Surrogate-model predictions

formula & method & remark & ideal work of separation [J m⁻²] \\
\hline
Fm-3m ScB12(100) on Pmmn RuB2(110) & surrogate r2SCAN+rVV10 & - & 3.33 \\
Ni(111) on Sc-ended ScB2(0001) (aluminium diboride structure) & surrogate r2SCAN+rVV10 & this method has passed no lab check, and failed one on pairs that react & 4.52 \\
Pt(111) on LaB6(111) (calcium hexaboride structure) & surrogate r2SCAN+rVV10 & this method has passed no lab check, and failed one on pairs that react & 3.28 \\
hexagonal NiSb(10-10) with an α-Ga(100) overlayer & surrogate r2SCAN+rVV10 & - & 1.34 \\
tetragonal K2HgO2(110) with an orthorhombic MoP2(010) overlayer & surrogate r2SCAN+rVV10 & this method failed a lab check: work of separation & 0.41 \\
rutile IrO2(100) with a cubic Pd16S7(110) overlayer & surrogate r2SCAN+rVV10 & - & 2.41 \\
monoclinic ZrO2(11-1) with a tetragonal TaTe4(100) overlayer & surrogate r2SCAN+rVV10 & this method failed a lab check: work of separation & 0.41 \\
P63/mmc Os(0001) on P4/nmm InBi(001) & surrogate r2SCAN+rVV10 & - & 2.19 \\
cubic GaAs(100) with a cubic ZnAl2O4(100) overlayer & surrogate r2SCAN+rVV10 & - & 2.21 \\
cubic PrN(100) with a hexagonal YCuO2(10-10) overlayer & surrogate r2SCAN+rVV10 & - & 1.09 \\
β-W(110) with a CsCl-type HoHg(100) overlayer & surrogate r2SCAN+rVV10 & - & 3.74 \\
Fd-3m NdMg2(111) on R-3m PdCoO2(0001) & surrogate r2SCAN+rVV10 & - & 4.99 \\